Approximate values from a learned model for real and hypothetical materials:

ML-HSE06 + SOC predicts that MgSe/Al0.75Ga0.25As0.0625Sb0.9375 on InAs(001) (remark: this method failed a lab check) has a band offset CBM(Al0.75Ga0.25As0.0625Sb0.9375) − CBM(MgSe) of 0.29 eV.

ML-HSE06 + SOC predicts that the Al0.125Ga0.875As0.8125Sb0.1875/Zn0.5625Cd0.4375Se0.75Te0.25 heterojunction, pseudomorphic on Zn0.75Cd0.25Se(001) (remark: this method failed a lab check) has a band offset CBM(Zn0.5625Cd0.4375Se0.75Te0.25) − CBM(Al0.125Ga0.875As0.8125Sb0.1875) of -0.17 eV.